Machine-learning estimates, not calculations

ML-estimated HSE06 run on monoclinic HfO2 in P21/c, vacancy of Hf next to interstitial Co finished: binding energy (positive if they attract) (v_Hf(-3) + Co_i(+2) → v_Hf–Co_i(-1)) = 4.54 eV
ML-predicted HSE06 run on 4H-SiC, Zn on Si's site next to a vacancy of Si finished: complex binding energy, Zn_Si(+1) + v_Si(0) → Zn_Si–v_Si(+1) = 0.96 eV
ML-predicted HSE06 run on monoclinic ZrO2 in P21/c, Ge on Zr's site next to Sn on Zr's site finished: binding energy for all-neutral constituents = 0.22 eV
ML-predicted HSE06 run on silicon, F_i-Li_i complex finished: binding energy evaluated at the conduction band's bottom = 0.89 eV
ML-predicted HSE06 run on alpha-GaN, Cu_i-K_i complex finished: binding energy (positive if they attract) (Cu_i(+2) + K_i(+1) → Cu_i–K_i(+3)) = -0.72 eV
surrogate HSE06 run on α-quartz SiO2, nearest-neighbor pair of Sc replacing a Si atom and S in place of one O atom finished: defect-pair binding energy for S_O(+2) + Sc_Si(+1) + h⁺ → S_O–Sc_Si(+4) = 4.94 eV
ML-estimated HSE06 run on alpha-Al2O3, Ta on Al's site next to interstitial Na finished: binding energy associated with Ta_Al(+2) + Na_i(+1) → Ta_Al–Na_i(+3) = -0.72 eV
ML-HSE06 run on wurtzite AlN in P63mc, Ta_Al-Zr_Al complex finished: binding energy (positive if they attract) (Ta_Al(-1) + Zr_Al(-1) → Ta_Al–Zr_Al(-2)) = 1.49 eV